# Predictions of a model fitted to DFT for real and hypothetical materials

The (0001) surface of KIrS2 [P-3m1] (from the bulk band edges) was studied in ML-HSE06, where its ionization potential (IP) equals 1.78 eV.

The (010) face of monoclinic Li3B4O6N [Cc, monoclinic] (from the bulk band edges) was studied in ML-HSE06, where its ionization potential (IP) equals 7.40 eV.

The (10-14) face of rhombohedral Mn6TeO12 [R-3, rhombohedral] (from the bulk band edges) was studied in ML-r2SCAN, where its ionization potential (IP) equals 5.86 eV.

Within ML-HSE06, the (223) face of triclinic Sr3As4O13 [P-1, triclinic] (from the bulk band edges) is found to have an ionization potential (IP) of 8.47 eV.

Within ML-r2SCAN, the (101) face of tetragonal MgZn2BeO4 [I-42m, tetragonal] (from the bulk band edges) is found to have an ionization potential (IP) of 6.17 eV.

Within ML-r2SCAN, the (001) face of orthorhombic radium difluoride [Pnma, orthorhombic] (from the bulk band edges) is found to have an ionization potential (IP) of 6.76 eV.

The (0001) surface of KPrTe2 [R-3m] (from the bulk band edges) was studied in ML-HSE06 (remark: 4f levels left out), where its ionization potential (IP) equals 2.48 eV.

Within ML-HSE06, the (10-10) surface of Lu2Ge2Se5 [P-3m1] (from the bulk band edges) is found to have an ionization potential (IP) of 5.15 eV.

The (100) surface of Bi2PuO5 [C2/c] (from the bulk band edges) was studied in ML-r2SCAN, where its ionization potential (IP) equals 4.65 eV.

Within ML-HSE06, the (11-20) face of trigonal calcium pyroniobate [P-31m, trigonal] (from the bulk band edges) is found to have an ionization potential (IP) of 8.24 eV.

The (100) face of monoclinic BiSb3O6 [P2_1, monoclinic] (from the bulk band edges) was studied in ML-HSE06, where its ionization potential (IP) equals 5.88 eV.

Within ML-r2SCAN, the (001) face of melilite-type Sr2CuSi2O7 (from the bulk band edges) is found to have an ionization potential (IP) of 2.71 eV.

The (10-1) face of monoclinic KNaFeBr4 [P2_1, monoclinic] (from the bulk band edges) was studied in ML-HSE06, where its ionization potential (IP) equals 6.23 eV.

Within ML-HSE06, the (210) face of tetragonal anhydrous magnesium sulfate [I-4, tetragonal] (from the bulk band edges) is found to have an ionization potential (IP) of 9.98 eV.

The (001) surface of Ca5(AsO4)3Cl [P-1] (from the bulk band edges) was studied in ML-HSE06, where its ionization potential (IP) equals 7.70 eV.

The (116) face of tetragonal V2FeNiSn2 [I-42d, tetragonal] (from the bulk band edges) was studied in ML-HSE06, where its ionization potential (IP) equals 4.81 eV.

Within ML-r2SCAN, the (100) face of monoclinic Ag2UW2O10 [C2/m, monoclinic] (from the bulk band edges) is found to have an ionization potential (IP) of 5.86 eV.

The (001) face of orthorhombic Ba2Al2Se5 [Aea2, orthorhombic] (from the bulk band edges) was studied in ML-r2SCAN, where its ionization potential (IP) equals 5.26 eV.

Within ML-r2SCAN, the (310) face of monoclinic KBaBiWO6 [Cm, monoclinic] (from the bulk band edges) is found to have an ionization potential (IP) of 5.52 eV.

Within ML-HSE06, the (110) face of cubic Li4Ga3Ge3O12Br [P-43n, cubic] (from the bulk band edges) is found to have an ionization potential (IP) of 8.68 eV.

The (2-1-13) face of rhombohedral Sr6LuAl(YO3)6 [R-3, rhombohedral] (from the bulk band edges) was studied in ML-HSE06, where its ionization potential (IP) equals 5.65 eV.

Within ML-HSE06, the (010) face of triclinic NH4MgPO4 [P1, triclinic] (from the bulk band edges) is found to have an ionization potential (IP) of 7.28 eV.

The (10-17) face of rhombohedral LaScN2 [R-3m, rhombohedral] (from the bulk band edges) was studied in ML-HSE06, where its ionization potential (IP) equals 2.73 eV.

Within ML-r2SCAN+rVV10, the (110) face of spinel Y2ZnSe4 (from the bulk band edges) is found to have an ionization potential (IP) of 5.86 eV.